Estimates for ideal, clean interfaces

ML-predicted r2SCAN+rVV10 predicts that Ir(110) covered by TaB(001) has a W_sep of 6.12 J/m2. ML-predicted r2SCAN+rVV10 predicts that Y(0001) on Al-ended AlB2(0001) (aluminium diboride structure) (remark: this method has passed no lab check, and failed one on pairs that react) has a W_sep of 2.84 J/m2.